Q: What does ML-HSE give for NaFe6Cl13 (P-1)?
A: The estimated band gap is 2.8 eV.

Q: What does ML-HSE give for K2Na2TlGe6BiO12 (Cc)?
A: The estimated band gap is 3.3 eV.

Q: What does ML-HSE give for Sr6As2PCl3 (C2/m)?
A: The estimated band gap is 2.0 eV.

Task: estimate the ML-HSE result for TiCr6Si4 (Pbam).
Answer: estimated band gap 0.0 eV

Q: What does ML-HSE give for BaSc2Sb2O (P4/mmm)?
A: The estimated band gap is 0.0 eV.

Task: estimate the ML-GW (G₀W₀@HSE06) result for ordered In2Se1.5S1.5 (I41md).
Answer: estimated band gap 2.8 eV

Q: What does ML-HSE give for Mg4B6O13 (I-43m)?
A: The estimated band gap is 6.9 eV.

Q: What does ML-HSE give for Ba2LaSc4AsO12 (Cc)?
A: The estimated band gap is 4.9 eV.

Q: What does ML-HSE give for Sc3CuSe (Cmcm)?
A: The estimated band gap is 0.0 eV.

Q: What does ML-HSE give for Ni5Sb2Pt5W3 (R-3m)?
A: The estimated band gap is 0.0 eV.

Q: What does ML-HSE give for SrY3HfN5 (C2/c)?
A: The estimated band gap is 1.2 eV.

Q: What does ML-HSE give for Ta2Ru3Ge2 (P21/m)?
A: The estimated band gap is 0.0 eV.

Task: estimate the ML-HSE result for Mg3In36MoN40 (Pm).
Answer: estimated band gap 1.0 eV

Task: estimate the ML-DD-r2SCANH with spin-orbit coupling result for K2SiSe5 (I4/mcm).
Answer: estimated band gap 2.7 eV

Task: estimate the ML-HSE result for Ca2YAgAsCl5 (R-3m).
Answer: estimated band gap 2.4 eV

Task: estimate the ML-HSE result for Pb3Gd2Zr3O12 (Im-3m).
Answer: estimated band gap 3.3 eV

Task: estimate the ML-HSE result for Mg14AlBi (Amm2).
Answer: estimated band gap 0.0 eV

Task: estimate the ML-HSE result for Pt2FeY (P4/mmm).
Answer: estimated band gap 0.0 eV

Task: estimate the ML-HSE result for Sr5LaAlHf3Ge2O18 (C2).
Answer: estimated band gap 5.9 eV

Q: What does ML-HSE give for Rb2YbW2O7 (I4/mmm)?
A: The estimated band gap is 0.0 eV.

Q: What does ML-HSE give for RbLuP2O7 (Imma)?
A: The estimated band gap is 6.7 eV.

Task: estimate the ML-HSE result for GdGe2Rh3O10 (R-3m).
Answer: estimated band gap 3.3 eV

Task: estimate the ML-HSE result for Zn11Se10 (P-4m2).
Answer: estimated band gap 2.0 eV

Task: estimate the ML-HSE result for Al2W3N6 (P63/mcm).
Answer: estimated band gap 1.0 eV